Estimates for ideal, clean interfaces

estimated r2SCAN+rVV10 gives Fm-3m Al(111) on Fm-3m Rh(100) a work per unit area to separate the interface into two free surfaces of 5.33 J/m². estimated r2SCAN+rVV10 gives Pm-3m ScAl3(111) on P63/mmc TaS2(0001) a work per unit area to separate the interface into two free surfaces of 1.78 J/m². estimated r2SCAN+rVV10 gives Cmcm FeAl6(111) on Fm-3m Au(110) a work per unit area to separate the interface into two free surfaces of 2.86 J/m². estimated r2SCAN+rVV10 gives the ScTaO4 (010)/BaI2 (101) interface a work per unit area to separate the interface into two free surfaces of 0.64 J/m². estimated r2SCAN+rVV10 gives the monoclinic MoO2 (100)/Zr3AlN (001) interface a work per unit area to separate the interface into two free surfaces of 2.73 J/m². estimated r2SCAN+rVV10 gives the Cu (100)/Zr2Si (211) interface a work per unit area to separate the interface into two free surfaces of 3.13 J/m². estimated r2SCAN+rVV10 predicts that Cmcm NiB(010) on P42/mnm SnO2(110) (remark: this method failed a lab check: work of separation) has a work per unit area to separate the interface into two free surfaces of 1.26 J/m². estimated r2SCAN+rVV10 predicts that I41/amd Sn(101) on Pnma IrSi(101) has a work per unit area to separate the interface into two free surfaces of 2.06 J/m². estimated r2SCAN+rVV10 predicts that the TiSe (10-10)/Rb2CaH4 (001) interface (remark: this method failed a lab check: work of separation) has a work per unit area to separate the interface into two free surfaces of 0.22 J/m². estimated r2SCAN+rVV10 predicts that the ZnO2H2 (001)/cubic ZrO2 (110) interface has a work per unit area to separate the interface into two free surfaces of 1.71 J/m². estimated r2SCAN+rVV10 gives the PrCd (111)/FeAl3Si2 (110) interface a work per unit area to separate the interface into two free surfaces of 2.41 J/m². estimated r2SCAN+rVV10 gives C2/m CuAl(10-1) on R32 Ni3S2(10-11) a work per unit area to separate the interface into two free surfaces of 1.9 J/m². estimated r2SCAN+rVV10 gives the Mo3Te4 (10-11)/Tc (10-11) interface a work per unit area to separate the interface into two free surfaces of 2.36 J/m². estimated r2SCAN+rVV10 predicts that the YB4 (100)/MoO3 (100) interface (remark: this method failed a lab check: work of separation) has a work per unit area to separate the interface into two free surfaces of 3.67 J/m². estimated r2SCAN+rVV10 gives Pt3Sn (111) on a ZnF2 (110) (rutile type) substrate (remark: this method failed a lab check: a work of adhesion's change between two substrates) a reversible work per unit area to separate the interface into two free surfaces of 0.77 J/m². estimated r2SCAN+rVV10 gives the NiAl (110)/LaCuOS (001) interface (remark: this method failed a lab check: work of separation) a work per unit area to separate the interface into two free surfaces of 1.71 J/m².